ML estimates for possibly hypothetical materials (not simulated directly)

compound	symmetry	case	theory	surface formation energy [J/m^2]
hexagonal B12Pd7Pt21	P63mc	(10-10)-oriented surface	ML-GGA-PBEsol	1.77